Calculated results with some random noise added

monoclinic HfO2, substitutional Ba on the Hf sublattice next to a H_i interstitial by approximate HSE06 → fixed-charge binding energy (q = -3) 0.03 eV
4H-SiC, nearest-neighbour pair of the N interstitial and the Cl-on-C substitution by approximate HSE06 (remark: Cl_C–N_i(+2) is lower with its parts further apart) → energy of the +2/0 transition below the conduction band bottom 1.27 eV